Surrogate-model predictions for real and hypothetical materials (not first-principles results):

formula, space group, case, functional, remark, result
Be2InCoW2, "Pccm, No. 49", -, ML-r2SCAN, -, plasma frequency 3.1 eV
InGaAs (In content 50%)/AlGaAs (Al content 37.5%) on Ge(110), -, -, ML-HSE06+SOC, this method failed a lab check, hole barrier from the first layer into the second 0.4 eV
Ca3SnSe4, P4/mmm, -, ML-r2SCAN, -, mean lattice thermal conductivity with one isotope of each element at 300 K by the Boltzmann equation in r2SCAN 4 W/(m K)
NdBi3O6, "P2/c, No. 13", -, ML-r2SCAN+rVV10, -, formation energy -1.9 eV per atom
Ti5Si3 on F-terminated diamond(001), -, -, ML-r2SCAN, -, interface energy -1.9 J/m²
ZrGeO4, I41/a, "neutral Ge vacancy, Ge-rich", ML-r2SCAN, -, formation energy 10.4 eV
Ba(AsF6)F, P-1, -, ML-r2SCAN, -, static dielectric constant 8
Sr3Zn3Se2S4, C2/c, "(110) surface, from the bulk band edges", ML-r2SCAN+rVV10, -, ionization potential 5.3 eV
LaTaO4, "P21/c, No. 14", Sc atom occupying a Ta lattice site, "an ML model of the study of a defect (r2SCAN, against HSE06's band edges)", further charges may be stable, "defect's formation energy in mid-gap, under the growth that favours it 0.2 eV"
AgTaO3, C2/m, -, ML-r2SCAN, -, mean electron effective mass 1.4 electron masses
Zn8Be8Si16PN31, P1, (101) surface, ML-r2SCAN, -, surface energy 2.3 J/m²
AgSbCo2F8, Cmmm, -, ML-r2SCAN+U, -, hole mass 5 m_e
a-Hf0.92Ga0.08O0.92N0.69, -, -, ML-r2SCAN, a learned potential made the glass, static dielectric constant 24
Zr6Pb2O, P-3m1, (0001) surface, an ML model of the study of adsorption in HSE06+D4 (starting from r2SCAN's structures), -, adsorption energy of HCOO by HSE06+D4 -3.8 eV
CuPd(110) on LaOCl(001) (matlockite structure), -, -, ML-r2SCAN+rVV10 with HSE06 band edges, -, electron barrier 2.0 eV
Sc2IrCu3Ge4, "P-4m2, No. 115", -, ML-r2SCAN, -, plasma frequency 4.3 eV
stack of two MgCl2 monolayers, -, -, ML-r2SCAN+rVV10, this method failed a lab check, work of separation 0.17 J/m²
Na3Cu8AgF18, "C2/c, No. 15", -, ML-r2SCAN, -, predicted band gap 0.0 eV
Ta3Mn2V2In3Fe30, "P4/mmm, No. 123", -, ML-r2SCAN, -, plasma frequency 2.9 eV
Tl3AsSe4, "Pmn21, No. 31", -, ML-evGW0, -, predicted band gap 1.8 eV
La(001) on LiTaO3(10−10) (lithium niobate structure), -, -, ML-r2SCAN+rVV10 with HSE06 band edges, -, electron barrier 0.5 eV
CsDyO2, "P-3m1, No. 164", -, ML-HSE06, 4f levels left out, predicted band gap 4.2 eV
NiFeSi2O6, "C2/c, No. 15", -, ML-HSE06, -, predicted band gap 3.4 eV
Co(0001)/TiN(110) interface, -, -, ML-r2SCAN+rVV10, this method failed a lab check, work of separation 3.4 J/m²